Sr2Ru3 (R-3m) by ML-DFT-r2SCAN → crystal density 6.12 g cm⁻³
Sr2TiWN6 (P6_3/mmc) by ML-DFT-r2SCAN → atomization energy per atom 5.45 eV/atom
tetragonal FePt(001) grown on half-Heusler LiAlGe(110) by ML-r2SCAN+rVV10 → interfacial dipole 0.92 eV
LiLa(CN2)2 (P2_1/m) by ML-DFT-r2SCAN → density of states effective mass of holes 2.27 m_e
TlBa2PrCu2O7 (P4/mmm) by ML-DFT-r2SCAN → me* in the ab plane 0.63 m_e
BaLaCoGa (Amm2) by ML-DFT-r2SCAN → lowest principal unscreened plasma frequency 1.73 eV
MgAlCrO4 (P4_122) by ML-r2SCAN+U → energy distance to the next-lowest conduction band with the same spin orientation 0.00 eV
interface between CuGa2 and CdZnTe2(110) by ML-r2SCAN with HSE06 band edges (remark: this method failed a lab check) → Schottky barrier height for holes 0.80 eV
RbAgPS3 (C2/m) by ML-DFT-r2SCAN → phonon cut-off frequency ν_max 622 cm^-1
Zr4Zn3Ni3AgTeAu8 (P4/mmm) by ML-DFT-r2SCAN → formation energy with SOC -0.44 eV/atom
MnRhPtCu (F-43m) by ML-DFT-r2SCAN → imaginary dielectric function ε2 (interband only) at 1 eV 46.9
Mg2Ni3O8 (C2/m), oxygen-site vacancy (VO), under the most favorable growth conditions for the defect by ML-r2SCAN with HSE06 band edges (remark: further charges may be stable) → defect formation energy ΔHD,q (q = -1, EF = EV) 3.88 eV